Compound & Symmetry & System & Functional & Result \\
\hline
AlTeO$_{4}$F & C2/m, #12 & 300 K & ML-r²SCAN & k$_{L}$ (no isotope scattering) 7 W/m-K \\
Rb$_{3}$AsTe$_{3}$ & P2$_{1}$/c, #14 & - & ML-r2SCAN+rVV10 & isotope-pure κ$_{ph}$ at room temperature, averaged over directions (BTE, r2SCAN) 0.29 W/m-K \\
K$_{3}$LiMo$_{2}$O$_{8}$ & P$\bar{3}$m1, #164 & 300 K & ML-r²SCAN & k$_{L}$ (no isotope scattering) 0.8 W/m-K \\
Ba2Mg2Sb3 & C2/m & at 300 K & ML-r2SCAN+rVV10 & k$_{L}$ (no isotope scattering) 2.1 W/m-K \\
LuSb3O9 & P2_1/m, monoclinic & - & ML-r²SCAN & isotope-pure κ$_{ph}$ at room temperature, averaged over directions (BTE, r2SCAN) 10 W/m-K \\
ScGaS$_{3}$ & P2$_{1}$/m, #11 & 300 K & ML-r2SCAN+rVV10 & k$_{L}$ (no isotope scattering) 6 W/m-K \\
Ca$_{2}$GaSnN$_{3}$ & C2/m, #12 & 300 K & ML-r²SCAN & k$_{L}$ (no isotope scattering) 7 W/m-K \\
Cu$_{2}$ZnAl$_{2}$S$_{5}$ & Cm, #8 & - & ML-r²SCAN & isotope-pure κ$_{ph}$ at room temperature, averaged over directions (BTE, r2SCAN) 9 W/m-K \\
Cd$_{30}$SnSe$_{21}$S$_{11}$ & Cm, #8 & 300 K & ML-r2SCAN+rVV10 & k$_{L}$ (no isotope scattering) 2.7 W/m-K \\
Sr$_{6}$N$_{3}$I$_{2}$F & P$\bar{3}$m1, #164 & - & ML-r²SCAN & isotope-pure κ$_{ph}$ at room temperature, averaged over directions (BTE, r2SCAN) 2.5 W/m-K \\
Mg$_{4}$CdS$_{5}$ & Cmc2$_{1}$, #36 & temperature: 300 & ML-r²SCAN & isotope-pure κ$_{ph}$ at room temperature, averaged over directions (BTE, r2SCAN) 10 W/m-K \\
MgAg2Te2 & Pnma & at 300 K & ML-r2SCAN+rVV10 & k$_{L}$ (no isotope scattering) 0.3 W/m-K \\
Mg4B6O12Se & I-43m & at 300 K & ML-r²SCAN & k$_{L}$ (no isotope scattering) 16 W/m-K \\
LiSi$_{2}$N$_{3}$ & Cmc2$_{1}$, #36 & 300 K & ML-r²SCAN & k$_{L}$ (no isotope scattering) 65 W/m-K \\
BiRhO3 & I4/m & at 300 K & ML-r²SCAN & k$_{L}$ (no isotope scattering) 6 W/m-K \\
CuPd$_{2}$(BiO$_{4}$)$_{2}$ & P$\bar{1}$, #2 & 300 K & ML-r²SCAN & k$_{L}$ (no isotope scattering) 6 W/m-K \\